Estimates, from a fitted model

Columns: ML-estimated band gap [electron volts]; ML-estimated Young's modulus E [gigapascals]; ML-estimated enthalpy of formation [eV/atom]; ML-estimated bulk modulus K [GPa]
Cr2O2(TeO3): 2.50 166 -1.9 113
Cs2Ag2SiS4: 3.25 27.4 -1.0 22.0
Cd0.97In0.03S: 2.47 46.9 -0.77 60
CsInSe3: 2.04 23.6 -0.8 16.7
La3NiBiS7: 1.27 78 -1.7 61
LaSe3Ge: 1.74 57 -1.4 50
Cu2GeS2.63Se1.37Zn: 1.90 84 -0.53 78
Rb3ErS3: 3.18 29.5 -1.7 26.1
Nd2CrFeO6: 1.88 218 -3.0 179
Zn2NiSe3: 1.28 67 -0.62 61
Na1.6Li0.4Bi8Te3: 0.11 35.2 -0.29 34.4
Cr0.97O4SrW0.03: 2.47 69 -2.5 66
K0.46Rb0.54SnI3: 1.71 17.6 -1.0 13.2
orthorhombic CoCs2Te2 (#72): 1.92 17.5 -0.8 15.1
Si0.78Ge0.22Se2: 2.26 30.9 -0.52 21.7
Tb3Ga4Fe3O15: 2.24 191 -2.6 171
PtSO4: 2.83 38.5 -1.1 28.2
perovskite ErGaO3: 5.36 242 -3.1 194
AgGaSc4S8: 1.95 79 -1.7 83
CsSbMoO6: 3.05 108 -1.9 75
Ta2Ba0.05Pb0.95O6: 3.41 183 -2.7 149
ZnSc2S0.08Se3.92: 1.39 72 -1.6 71
Cd0.1Hg0.9Te: 0.15 37.5 -0.20 43.6
LiAlS2 (I-42d): 4.78 61 -1.5 53